ML estimates (not calculations):

Calculations on the junction between Zn0.625Mg0.375S and AlAs on a (110) InP substrate with ML-HSE06+SOC (remark: this method failed a lab check) yield a VBM of Zn0.625Mg0.375S relative to AlAs of -1.29 eV.

Calculations on a neutral La vacancy in Ca3LaCl9 [P3m1] (La-rich) with ML-r²SCAN yield a defect formation enthalpy ΔHf of 12.96 eV.

With ML-r²SCAN, we obtain for Ag at infinite dilution in hexagonal hafnium [#194] an enthalpy of solution from the pure element of 0.45 eV.

With ML-r²SCAN, we obtain for a (10-14)-oriented surface of hexagonal aluminum indium cobalt arsenide Al2InCo5As2 [#187] a r2SCAN-calculated fluorine adsorption energy ΔE_F of -1.44 eV.

Calculations on the junction between In0.375Ga0.625As and AlAs on a (001) GaAs substrate with ML-HSE06+SOC (remark: this method failed a lab check) yield a VBM of In0.375Ga0.625As relative to AlAs of 0.72 eV.

Calculations on the Ta host with Ca solute at T = 750 K with ML-r²SCAN yield a grain boundary segregation free energy of -1.16 eV.

Calculations on monoclinic Ca-La-Y compound CaLa4Y5 [#12] with ML-r²SCAN yield a plasma frequency ωp of 1.96 eV.

Calculations on monoclinic calcium magnesium cadmium bromide Ca3Mg3Cd2Br16 [#4] with ML-r²SCAN+rVV10, quasi-harmonic to first order yield an average linear CTE at room temperature (r2SCAN) of 20.4 ×10⁻⁶ K⁻¹.